| formula | symmetry | theory | c<sub>v</sub> at 298 K [J g⁻¹ K⁻¹] |
|---|---|---|---|
| hexagonal LiS<sub>7</sub>SnY<sub>3</sub> | P6<sub>3</sub> | ML-r2SCAN | 0.441 |